Predictions of a model fitted to DFT for possibly hypothetical materials (not first-principles results)

[ML-r2SCAN+rVV10] C7H7PtN7O [Cc] (remark: without LO-TO splitting): ω_max(Γ) = 3500 1/cm